Approximate values: calculated results with some random noise added.

The approximate r2SCAN+rVV10 with HSE06 band edges functional places the hole barrier for R-3m LiPb(10-11) on Pnma YCuS2(100) (remark: this method failed a lab check: a barrier's change between two metals on one substrate) at 2.13 eV.
Property: vacancy formation energy; system: vacancy-mediated Al diffusion on the Ti sublattice in hcp titanium (P6_3/mmc, No. 194); approximate r2SCAN value: about 2.4 eV.
The approximate HSE06 value of the segregation energy (from the interior of Si0.25Ge0.75) for H as an interstitial at the interface of Ge on Si0.25Ge0.75(001) (1.59×10¹⁴ per cm²) (remark: the alloy is an ordered stand-in) is about 0.04 eV.
The short answer is that the approximate r2SCAN (VASP, unrelaxed, spin orbit: False) shift of the electron barrier for substitutional Sn on Si site 2 (3 Co and 4 Si neighbors) in layer 1 of the a-Co0.50Si0.50/Si interface (sample 1) is about 0.1 eV.
